* CaY$_{2}$FeO (#123): ML-DFT-r2SCAN average interband dielectric loss factor ε″ over the 800–2500 nm band 21.0
* LiNiCoF$_{6}$ (#102): ML-r2SCAN+U shifted to the HSE06 gap predicted optical absorption onset relative to E$_{g}$ 0.055 eV
* orthorhombic GdCrO$_{3}$: ML-r2SCAN+U shifted to the HSE06 gap α$_{direct}$ at λ = 589 nm 0.0 per μm
* RbCaHgBr5 (C2/c): ML-r2SCAN+rVV10 stiffness coefficient c$_{12}$ 12 GPa
* C$_{4}$H$_{10}$CdN$_{2}$O$_{5}$ (#2): ML-DFT-HSE06 predicted lowest direct bandgap 6.16 eV
* TcPt$_{11}$ (#71): ML-DFT-r2SCAN speed of longitudinal sound waves 4.27 km s⁻¹
* Hf$_{5}$V$_{3}$Cr$_{2}$O$_{19}$ (#12): ML-r2SCAN+U shifted to the HSE06 gap double refraction for 589 nm light 0.202
* ScNi$_{3}$Al$_{9}$ (#155): ML-DFT-r2SCAN mean sound velocity v$_{m}$ 5.30 km s⁻¹